Estimated by a model fitted to DFT

Fm-3m Co2FeSi(110) on Fm-3m CoSi2(110) by estimated r²SCAN+rVV10 -> interface separation energy 3.96 J/m^2
Pa-3 PdAs2(111) on Fm-3m Pt(111) by estimated r²SCAN+rVV10 -> interface separation energy 3.25 J/m^2